crystal & functional & remark & interfacial work of separation [J/m²] \\
\hline
Nb (110)/YOF (0001) (rhombohedral oxyfluoride structure) stack & ML-r2SCAN+rVV10 & this method failed a lab check & 0.60 \\